## Ag₂LiMg₂S₁₀Tl₃Zn₂ (#21), neutral missing Ag atom, at the Ag-rich extreme
ML-r2SCAN results
energy of formation: 1.5 eV

## MgO₃Zn₂ (#186)
ML-r2SCAN results
formation energy from the elements: -2.1 eV per atom